Rough figures, taken from calculations and perturbed at random

[approximate HSE06] monoclinic HfO₂ [P2₁/c], pair made of a niobium atom occupying a hafnium lattice site and a silicon atom occupying a hafnium lattice site: binding energy (Nb_Hf¹⁻ + Si_Hf¹⁻ -> (Nb_Hf–Si_Hf)²⁻, positive if bound) = 0.21 eV